ML estimates for known or invented materials.

ML-r2SCAN+rVV10 with HSE06 band edges gives the barium vacancy (V_Ba) in Cs2BaThS4 [P2/m, no. 10] (Δμ at the growth limit of lowest defect ΔHf) (remark: further charges may be stable) a formation energy with the Fermi level at midgap of 1.34 eV.